# Predictions of a model fitted to DFT for known or invented materials (not first-principles results)

According to ML-r2SCAN+rVV10, amorphous Ti58Fe32Zr10 oxide (remark: a learned potential made the glass) has a mass per unit volume of 4.44 g/cm³.
At the ML-r2SCAN+rVV10 level, amorphous Si64Ca36 oxide (remark: a learned potential made the glass) shows a mass per unit volume of 2.65 g/cm³.